Estimated by a model fitted to DFT

4H-SiC (P63mc), complex formed by carbon-site chlorine and carbon-site manganese
functional: ML-estimated HSE06 hybrid DFT
remark: shallow levels aren't counted
transition level above valence band (+3/+2): 0.81 eV

monoclinic HfO2 (P21/c), vacancy of Hf next to interstitial N
functional: ML-predicted HSE06 hybrid DFT
remark: shallow levels aren't counted
transition level above valence band (-5/-7): 4.33 eV

θ-Al2O3 (C2/m), P on Al's site next to a vacancy of O
functional: ML-HSE06 hybrid DFT
remark: shallow levels aren't counted
transition level below conduction band (0/-1): 1.12 eV